Surrogate-model predictions

Within surrogate DFT-HSE06, S on O's site next to interstitial Cr in monoclinic HfO2 (space group P21/c) is found to have a binding energy of the complex (energy released on pairing) for (S_{O}–Crᵢ)⁵⁺ formed from S_{O}²⁺ + Crᵢ³⁺ of -0.8 eV.